Output of a DFT surrogate for possibly hypothetical materials

La2CuGe2 (P4/mbm) | ML-r²SCAN | elastic constant (C33) 127 GPa
Ni₄Ir₃Zn (C2/m) | ML-r²SCAN | elastic constant (C33) 405 GPa
MnRhSnO₆ (R-3) | ML-r2SCAN+U | elastic constant (C33) 265 GPa
Sm₂Al₃Ge₄ (Cmce) | ML-r²SCAN | elastic constant (C33) 139 GPa